Estimates for ideal, clean interfaces

estimated r2SCAN+rVV10 predicts that Rh(100) (Fm-3m) covered by Cu$_6$Sn$_5$(001) (C2/c) has a work of separation (WoS) of 3.7 J m-2.

estimated r2SCAN+rVV10 gives MoO$_2$(001) (P4$_2$/mnm) covered by Fe(111) (Im-3m) a work of separation (WoS) of 2.6 J m-2.

estimated r2SCAN+rVV10 gives CoAl(110)/ReB$_2$(11−20) (rhenium diboride structure) (remark: this method has passed no lab check, and failed one on pairs that react) an interfacial cleavage energy of 4.5 J m-2.

estimated r2SCAN+rVV10 predicts that YCu$_5$(0001) (P6/mmm) covered by BaNb$_4$O$_6$(001) (P4/mmm) has a work of separation (WoS) of 2.2 J m-2.

estimated r2SCAN+rVV10 gives Ir$_4$Si$_5$(001) (P2$_1$/m) covered by Mo$_3$Te$_4$(10-11) (R-3) a work of separation (WoS) of 1.1 J m-2.

estimated r2SCAN+rVV10 predicts that La$_2$O$_3$(01-11) (P-3m1) covered by Be(0001) (P6$_3$/mmc) (remark: this method failed a lab check: work of separation) has a work of separation (WoS) of 1.4 J m-2.

estimated r2SCAN+rVV10 gives Co$_2$FeAl(111) (Fm-3m) covered by Ta$_4$AlC$_3$(0001) (P6$_3$/mmc) a work of separation (WoS) of 4.8 J m-2.

estimated r2SCAN+rVV10 predicts that Pm-3m MgAu(111) on Fm-3m Li2Te(111) (remark: this method failed a lab check: work of separation) has a work of separation (WoS) of 0.9 J m-2.

estimated r2SCAN+rVV10 predicts that Pm-3m Ti3InN(100) on P-62m TaN(10-10) has a work of separation (WoS) of 4.1 J m-2.

estimated r2SCAN+rVV10 gives LaSF(101) (P4/nmm) covered by Co$_2$FeAl(100) (Fm-3m) (remark: this method failed a lab check: work of separation) a work of separation (WoS) of 2.1 J m-2.

estimated r2SCAN+rVV10 gives Fm-3m NdSe(100) on Im-3m Cs(100) a work of separation (WoS) of 0.3 J m-2.

estimated r2SCAN+rVV10 predicts that CuI(10-10) (P6$_3$mc) covered by InGaSb$_2$(100) (P-4m2) [zincblende (110)] has a work of separation (WoS) of 0.2 J m-2.

estimated r2SCAN+rVV10 gives HfTe$_3$(001) (P2$_1$/m) covered by HgIn(01-12) (R-3m) a work of separation (WoS) of 0.7 J m-2.

estimated r2SCAN+rVV10 predicts that HfZrO$_4$(101) (P-1) [baddeleyite (-101)] covered by NdSe$_2$(100) (P2$_1$/c) has a work of separation (WoS) of 1.1 J m-2.

estimated r2SCAN+rVV10 predicts that Fm-3m Ir2P(110) on Cmcm HfGe2(021) has a work of separation (WoS) of 2.8 J m-2.

estimated r2SCAN+rVV10 predicts that InNbO$_4$(010) (P2/c) covered by YB$_4$(001) (P4/mbm) (remark: this method failed a lab check: work of separation) has a work of separation (WoS) of 2.8 J m-2.

estimated r2SCAN+rVV10 predicts that CaO(100) (Fm-3m) covered by CdSnAs$_2$(110) (I-42d) has a work of separation (WoS) of 0.4 J m-2.

estimated r2SCAN+rVV10 predicts that RuAl(110) (Pm-3m) covered by Mo(110) (Im-3m) has a work of separation (WoS) of 5 J m-2.

estimated r2SCAN+rVV10 predicts that Hf(0001) (P6$_3$/mmc) covered by Pd$_2$Si(0001) (P-62m) has a work of separation (WoS) of 4.5 J m-2.

estimated r2SCAN+rVV10 gives MgAu(110) (Pm-3m) covered by WC(10-11) (P-6m2) a work of separation (WoS) of 2.7 J m-2.

estimated r2SCAN+rVV10 predicts that P4/mmm FePd(101) on Pm-3m LaPd3(110) has a work of separation (WoS) of 3 J m-2.

estimated r2SCAN+rVV10 gives P63/mmc V2AlC(10-10) on I4/mcm Hf2Si(101) a work of separation (WoS) of 2.5 J m-2.

estimated r2SCAN+rVV10 predicts that SrN$_2$O$_6$(110) (Pa-3) covered by AlP(110) (F-43m) has a work of separation (WoS) of 0.6 J m-2.

estimated r2SCAN+rVV10 gives BiTaO$_4$(010) (Pnna) covered by MoO$_2$(010) (P2$_1$/c) (remark: this method failed a lab check: work of separation) a work of separation (WoS) of 0.5 J m-2.